Machine-learning estimates, not calculations

At the ML-estimated r2SCAN+rVV10 level, P42/mnm MoO2(101) on I4/m Ti5Te4(100) shows a work of separation (WoS) of 1.4 J m-2.

According to ML-estimated r2SCAN+rVV10, ZrTe(10-11) (P-6m2) on a GaGeTe(0001) (R-3m) substrate (remark: this method failed a lab check: work of separation) has a work of separation (WoS) of 0.9 J m-2.

According to ML-estimated r2SCAN+rVV10, the Pd(111)–MoSi2(101) interface (remark: this method has passed no lab check, and failed one on pairs that react) has an interfacial cleavage energy of 4.4 J m-2.

According to ML-estimated r2SCAN+rVV10, YPd3(111) (Pm-3m) on a SnSe2(0001) (P-3m1) substrate (remark: this method failed a lab check: work of separation) has a work of separation (WoS) of 1.7 J m-2.

At the ML-estimated r2SCAN+rVV10 level, Co(10-11) (P63/mmc) on a Cu3NbSe4(110) (P-43m) substrate (remark: this method failed a lab check: work of separation) shows a work of separation (WoS) of 1.7 J m-2.

At the ML-estimated r2SCAN+rVV10 level, CuAl(001) (C2/m) on a ZnGa2O4(100) (Fd-3m) substrate (remark: this method failed a lab check: work of separation) shows a work of separation (WoS) of 2.3 J m-2.

At the ML-estimated r2SCAN+rVV10 level, Ru(10-10) (P63/mmc) on a Sn(110) (I41/amd) substrate shows a work of separation (WoS) of 3.5 J m-2.

According to ML-estimated r2SCAN+rVV10, Fd-3m LuIr2(100) on R-3c InF3(10-14) (remark: this method failed a lab check: work of separation) has a work of separation (WoS) of 3.5 J m-2.

According to ML-estimated r2SCAN+rVV10, the Mg(0001)–rutile-structured SiO2(100) interface (remark: this method failed a lab check: a work of adhesion's change between two substrates) has an interfacial cleavage energy of 0.5 J m-2.

According to ML-estimated r2SCAN+rVV10, SrNb4O6(001) (P4/mmm) on a Co2B(110) (I4/mcm) substrate has a work of separation (WoS) of 1.9 J m-2.

At the ML-estimated r2SCAN+rVV10 level, P63/mcm Ti5Si3(10-10) on I4/m Ti5Te4(100) shows a work of separation (WoS) of 1.7 J m-2.

According to ML-estimated r2SCAN+rVV10, VN(100) (Fm-3m) on an AuSn(10-10) (P63/mmc) substrate has a work of separation (WoS) of 0.9 J m-2.

At the ML-estimated r2SCAN+rVV10 level, the Al(001)–Ta2O5(110) interface (remark: this method failed a lab check: a work of adhesion's change between two substrates) shows an interfacial cleavage energy of 1.1 J m-2.

According to ML-estimated r2SCAN+rVV10, Cmc21 Sr2Nb2O7(010) on F-43m TiPtGe(100) has a work of separation (WoS) of 0.9 J m-2.

According to ML-estimated r2SCAN+rVV10, Pm-3m PrMg(110) on Fm-3m Ir(100) has a work of separation (WoS) of 4.4 J m-2.

According to ML-estimated r2SCAN+rVV10, LaZn(110) (Pm-3m) on a Cu3Ge(100) (Pmmn) substrate has a work of separation (WoS) of 2.3 J m-2.

At the ML-estimated r2SCAN+rVV10 level, NiAl(111) (Pm-3m) on a TiS3(001) (P21/m) substrate (remark: this method failed a lab check: work of separation) shows a work of separation (WoS) of 1.7 J m-2.

According to ML-estimated r2SCAN+rVV10, Ni3Si(111) (Pm-3m) on a Na(110) (Im-3m) substrate has a work of separation (WoS) of 1.5 J m-2.

At the ML-estimated r2SCAN+rVV10 level, HfTe3(001) (P21/m) on a BiTi8O7(010) (Cmmm) substrate shows a work of separation (WoS) of 1.3 J m-2.

At the ML-estimated r2SCAN+rVV10 level, MgB2(0001) (P6/mmm) on a Tl(10-11) (P63/mmc) substrate shows a work of separation (WoS) of 1.7 J m-2.

At the ML-estimated r2SCAN+rVV10 level, Pm-3m RuAl(100) on I41md NbAs(101) shows a work of separation (WoS) of 4.9 J m-2.

At the ML-estimated r2SCAN+rVV10 level, Hf3Al3C5(0001) (P63/mmc) on a PdAs2(111) (Pa-3) substrate shows a work of separation (WoS) of 2.8 J m-2.

At the ML-estimated r2SCAN+rVV10 level, P63/mmc WS2(0001) on Pnma NdBO3(011) shows a work of separation (WoS) of 0.4 J m-2.

At the ML-estimated r2SCAN+rVV10 level, Pt(110) (Fm-3m) on an AlInP2(100) (P-4m2) [zincblende (110)] substrate (remark: this method failed a lab check: work of separation) shows a work of separation (WoS) of 3.3 J m-2.